# Neural-network predictions for possibly hypothetical materials (not first-principles results)

According to ML-r²SCAN+rVV10 and r²SCAN, YSe2F3 in C2/c has a total IR intensity of 1939 km/mol.
At the ML-r²SCAN and HSE06 level, Er3Nd5O12 in P1 shows a total IR intensity of 16818 km/mol.
According to ML-r²SCAN+rVV10 and HSE06, GdHBrCl in P-3m1 has a total IR intensity of 3025 km/mol.
At the ML-r²SCAN+U and HSE06 level, SrB2SeO6 in P21 shows a total IR intensity of 7703 km/mol.
According to ML-r²SCAN+U and HSE06, MnHfIrO6 in P42nm has a total IR intensity of 12640 km/mol.
According to ML-r²SCAN+rVV10 and r²SCAN, AcCl3 (actinium chloride) in P63/m has a total IR intensity of 695 km/mol.
At the ML-r²SCAN+rVV10 and HSE06 level, Y2H12F6N2O6P2U2 in P-1 shows a total IR intensity of 11296 km/mol.
According to ML-r²SCAN+rVV10 and HSE06, V2H12F6N2O6P2U2 in P-1 has a total IR intensity of 12034 km/mol.
According to ML-PBEsol+U, Gd2W2O9 in Cmcm has a total IR intensity of 17134 km/mol.
According to ML-r²SCAN, NaLiSn3O7 in P21/m has a total IR intensity of 7153 km/mol.
According to ML-r²SCAN, Sm2Ti2O5S2 in I4/mmm has a total IR intensity of 19658 km/mol.
According to ML-r²SCAN+U and HSE06, KPOF5 in P-1 has a total IR intensity of 2602 km/mol.
According to ML-r²SCAN+U+rVV10 and HSE06, V3O2F5 in Immm has a total IR intensity of 5012 km/mol.
According to ML-r²SCAN+U and HSE06, Ba2Mn(SeO3)2Br2 in Pnnm has a total IR intensity of 5403 km/mol.
At the ML-r²SCAN and HSE06 level, KCuF4 in C2/m shows a total IR intensity of 990 km/mol.
At the ML-r²SCAN+rVV10 and r²SCAN level, Y6S11 in P2/c shows a total IR intensity of 8378 km/mol.